Approximate values: calculated results with some random noise added.

Using approximate r²SCAN+rVV10 with HSE06 band edges, we find that the electron barrier from Si₃N₄ into TiO₂ for TiO₂ (110) [P4₂/mnm] deposited on hexagonal Si₃N₄ (112̄0) is -1.9 eV.
Our approximate HSE estimate of the (2+/1+) CTL above the VBM for the complex formed by silicon on the nitrogen site and titanium substituting for silicon in β-Si₃N₄ (P6₃/m) is about 1.8 eV.
Turning to the interface of CdSeTe (Te fraction 0.375) with CdSeTe (Te fraction 0.25), (001) orientation, at the in-plane lattice constant of CdSe₀.₇₅Te₀.₂₅, the approximate HSE06+SOC hole barrier from CdSe₀.₆₂₅Te₀.₃₇₅ into CdSe₀.₇₅Te₀.₂₅ amounts to about 0.14 eV.
Our approximate r²SCAN estimate of the (4−/5−) CTL above the VBM for N on O's site next to Ta on Hf's site in HfO2 (Pca21) (remark: some electrons of N_O–Ta_Hf(-4) may be the host's own; some electrons of N_O–Ta_Hf(-5) may be the host's own; N_O–Ta_Hf(-5) may not be converged) is about 4.42 eV.
The approximate HSE prediction for the acceptor ionization energy (0/1−) of the complex formed by carbon substituting for silicon and an interstitial copper atom in alpha-quartz SiO₂ (remark: the host may rearrange around C_Si–Cu_i(-1); C_Si–Cu_i can rearrange into a lower defect) is about 5.08 eV.
According to approximate HSE, the metastable donor ionization energy (1+/0) for the complex formed by fluorine substituting for oxygen and silicon substituting for hafnium in orthorhombic HfO₂ (Pca2₁) equals about 1.3 eV.
